# Properties predicted by machine learning for real and hypothetical materials

When hexagonal ZrNiAl (P-62m) is calculated with ML-DFT (r2SCAN) (remark: without LO-TO splitting), the highest-frequency Γ mode without LO–TO splitting is 339 cm⁻¹.